## MgGa2SiN4 in Pmn21, temperature: 300
ML-r2SCAN+rVV10 results
mean lattice thermal conductivity with one isotope of each element at 300 K by the Boltzmann equation in r2SCAN: 89 W/(m K)